* Mg3Sc2Cd3In2Se6S6 (Cc): ML-r2SCAN static dielectric constant κ 10.1
* Ti3Nb2IrN4 (titanium niobium iridium nitride) (#166): ML-r2SCAN estimated electronic band gap 0.00 eV
* Mg-Cu-In compound MgCuIn (#189), point defect V(Cu)[0], μ_Cu at the Cu-rich limit: ML-r2SCAN defect formation energy 0.28 eV
* TlLaTe2 (P63/mmc), neutral Te vacancy, Te-rich: ML-r²SCAN+rVV10 defect formation energy 3.88 eV